Estimated by a model fitted to DFT

* Fd-3m LaMg2(100) on Fm-3m TiC(100): ML-estimated r2SCAN+rVV10 work of separation 2.2 J/m²
* Ti3Ge(110)/Ta2N(10-10) interface: ML-estimated r2SCAN+rVV10 work of separation 4.73 J/m²
* Cmcm LaRh(010) on Fd-3m Si(110): ML-estimated r2SCAN+rVV10 (remark: this method failed a lab check: work of separation) work of separation 2.17 J/m²
* Cmmm Nb5B6(010) on I4/mcm V5Si3(110): ML-estimated r2SCAN+rVV10 work of separation 5.43 J/m²
* MoSi2(001)/Na3OCl(100) interface: ML-estimated r2SCAN+rVV10 (remark: this method failed a lab check: work of separation) work of separation 2.6 J/m²
* I41md TaP(001) on Pnma IrSi(101): ML-estimated r2SCAN+rVV10 work of separation 4.71 J/m²
* CoCr2O4(100)/tetragonal BaTiO3(100) interface: ML-estimated r2SCAN+rVV10 work of separation 2.09 J/m²
* Ru(10-10)/Ni3Sn4(20-1) interface: ML-estimated r2SCAN+rVV10 work of separation 3.6 J/m²
* SnTe(100)/BP(110) interface: ML-estimated r2SCAN+rVV10 work of separation 0.79 J/m²
* Fm-3m Co2FeAl(111) on R-3m RbLuO2(0001): ML-estimated r2SCAN+rVV10 (remark: this method failed a lab check: work of separation) work of separation 0.44 J/m²
* YZn(110)/MgSc2S4(110) interface: ML-estimated r2SCAN+rVV10 (remark: this method failed a lab check: work of separation) work of separation 1.42 J/m²
* CoSi2(110)/Dy(10-10) interface: ML-estimated r2SCAN+rVV10 work of separation 3.84 J/m²
* Ca(100)/Ti3InN(100) interface: ML-estimated r2SCAN+rVV10 work of separation 1.41 J/m²
* PaIr3(100)/tetragonal PbTiO3(100) interface: ML-estimated r2SCAN+rVV10 (remark: this method failed a lab check: work of separation) work of separation 3 J/m²
* hexagonal NbN(10-10)/Co2MnAl(100) interface: ML-estimated r2SCAN+rVV10 work of separation 4.04 J/m²
* LiNbO3(11−20)–Be(0001) interface: ML-estimated r2SCAN+rVV10 (remark: this method failed a lab check: a work of adhesion's change between two substrates) work of separation 1.36 J/m²